Crystal	Method	Result
Cu host with Tc solute at T = 650 K	ML-DFT-r2SCAN	segregation free energy at grain boundaries (ΔF_seg) -0.30 eV
cubic double perovskite Pb2InNbO6	ML-DFT-r2SCAN	E_form -1.98 eV atom⁻¹